Sr3Rh2O9 (R-3c), (10-10) surface, from the bulk band edges | ML-hybrid DFT (HSE06) | ionization potential 6.9 eV
CoGe (P213), (110) surface, from the bulk band edges | ML-DFT (r2SCAN) | ionization potential 5.0 eV
(001)-oriented AgPtSeO$_{6}$ surface (C2/c), from the bulk band edges | ML-DFT (r2SCAN) | ionization potential 6.4 eV
(001)-oriented Cu$_{2}$Mn$_{3}$O$_{8}$ surface (C2/m), from the bulk band edges | ML-DFT (r2SCAN) | ionization potential 6.4 eV
MgSiO$_{3}$ (magnesium metasilicate) (R-3), (11-20)-oriented surface, from the bulk band edges | ML-hybrid DFT (HSE06) | ionization potential 9.1 eV
(21-34)-oriented Gd$_{3}$PmO$_{6}$ surface (R-3), from the bulk band edges | ML-DFT (r2SCAN) (remark: 4f levels left out) | ionization potential 5.0 eV
(101)-oriented SrCu$_{10}$O$_{6}$ surface (Pnna), from the bulk band edges | ML-r2SCAN+U | ionization potential 4.7 eV
(001)-oriented Ba$_{2}$Bi$_{2}$O$_{2}$Se$_{3}$ surface (C2/m), from the bulk band edges | ML-r2SCAN+rVV10 | ionization potential 5.0 eV
C14H10Ca2O6 (P-3m1), (01-12) surface, from the bulk band edges | ML-hybrid DFT (HSE06) | ionization potential 6.5 eV
BiScO3 (C2/c), (20-1) surface, from the bulk band edges | ML-DFT (r2SCAN) | ionization potential 5.4 eV
Ba$_{2}$CuO$_{2}$(BO$_{3}$) (I-42m), (001)-oriented surface, from the bulk band edges | ML-DFT (r2SCAN) | ionization potential 4.0 eV
BiVO$_{4}$ (bismuth vanadate) (I4$_{1}$/a), (107)-oriented surface, from the bulk band edges | ML-hybrid DFT (HSE06) | ionization potential 7.8 eV
(010)-oriented BaVSi$_{3}$O$_{9}$ surface (Cc), from the bulk band edges | ML-r2SCAN+U | ionization potential 6.2 eV
(101)-oriented Ho(TeO$_{3}$)I surface (Pnma), from the bulk band edges | ML-DFT (r2SCAN) (remark: 4f levels left out) | ionization potential 6.9 eV
(001)-oriented Ba$_{3}$Ac$_{6}$Gd$_{2}$Ga$_{4}$O$_{21}$ surface (Pba2), from the bulk band edges | ML-hybrid DFT (HSE06) | ionization potential 4.9 eV
(11-20)-oriented La$_{4}$MnOSe$_{6}$ surface (P6$_{3}$mc), from the bulk band edges | ML-DFT (r2SCAN) | ionization potential 5.6 eV
(100)-oriented Li$_{2}$PdCr$_{2}$S$_{6}$ surface (C2/m), from the bulk band edges | ML-DFT (r2SCAN) | ionization potential 5.8 eV
(11-1)-oriented Mg$_{4}$W$_{2}$O$_{9}$ surface (C2/c), from the bulk band edges | ML-r2SCAN+U | ionization potential 4.2 eV
(21-30)-oriented Er(ClO$_{4}$)$_{3}$ surface (P6$_{3}$/m), from the bulk band edges | ML-hybrid DFT (HSE06) (remark: 4f levels left out) | ionization potential 10.5 eV
MnV3O9 (C2/c), (110) surface, from the bulk band edges | ML-r2SCAN+U | ionization potential 8.1 eV
(2-1-16)-oriented CuMnO$_{3}$ surface (R-3), from the bulk band edges | ML-hybrid DFT (HSE06) | ionization potential 7.4 eV
(100)-oriented HfNaF$_{6}$ surface (C2/m), from the bulk band edges | ML-r2SCAN+U | ionization potential 9.4 eV
BaRe2O8·In2O (P-1), (010) surface, from the bulk band edges | ML-DFT (r2SCAN) | ionization potential 5.1 eV
(11-1)-oriented CsPS$_{2}$ surface (P2$_{1}$/c), from the bulk band edges | ML-r2SCAN+rVV10 | ionization potential 4.6 eV
(111)-oriented HgRh$_{2}$O$_{4}$ surface (Fd-3m), from the bulk band edges | ML-hybrid DFT (HSE06) | ionization potential 5.2 eV
DyNbO$_{4}$ (dysprosium niobate) (P2/c), (001)-oriented surface, from the bulk band edges | ML-hybrid DFT (HSE06) (remark: 4f levels left out) | ionization potential 8.5 eV
Na$_{2}$WO$_{4}$ (sodium tungstate) (Cmcm), (112)-oriented surface, from the bulk band edges | ML-hybrid DFT (HSE06) | ionization potential 8.0 eV
(110)-oriented CaAg$_{2}$SnSe$_{4}$ surface (I-4), from the bulk band edges | ML-hybrid DFT (HSE06) | ionization potential 6.2 eV
(0001)-oriented C$_{6}$PF$_{15}$ surface (R-3), from the bulk band edges | ML-r2SCAN+rVV10 | ionization potential 7.4 eV
BF$_{3}$ (boron trifluoride) (C2/m), (110)-oriented surface, from the bulk band edges | ML-r2SCAN+rVV10 | ionization potential 10.8 eV
SrZr2O5 (Pnma), (101) surface, from the bulk band edges | ML-DFT (r2SCAN) | ionization potential 6.0 eV
(211)-oriented CdIn$_{6}$As$_{4}$Se$_{4}$ surface (F-43m), from the bulk band edges | ML-hybrid DFT (HSE06) | ionization potential 5.6 eV